Machine-learning estimates, not calculations

SiC (space group F-43m), ruthenium migration by the interstitial mechanism, 3C, charge +1 | ML-predicted r2SCAN | long-range migration barrier 2.13 eV
orthorhombic Si2N2O, Mn interstitial in charge state +2 | ML-predicted r2SCAN | diffusion barrier 0.39 eV
Y3Al5O12 (space group Ia-3d), migration of interstitial W, garnet, charge +2 | ML-r2SCAN | hopping barrier for long-range diffusion 1.34 eV
TiSi2 (space group Fddd), Br substituting Ti and migrating via a Ti vacancy, C54 | ML-r2SCAN | long-range migration barrier 4.04 eV